ML estimates for known or invented materials (not calculations)

When La9Tc2Sb7P6 in P4/mnc is calculated with ML-r2SCAN, the reflectance at a wavelength of 650 nm is 41.2 %.

We ran ML-r2SCAN on Sc$_{5}$Nb$_{6}$ZnPd$_{2}$ in Cmmm, No. 65 and found that its reflectance at a wavelength of 650 nm is 63.0 %.

When ZnGaTe$_{3}$ in P2$_{1}$/m, No. 11 is calculated with ML-r2SCAN+rVV10, the reflectance at a wavelength of 650 nm is 32.1 %.

We ran ML-r2SCAN on ZrGaSc$_{2}$ in P4/m, No. 83 and found that its reflectance at a wavelength of 650 nm is 54.0 %.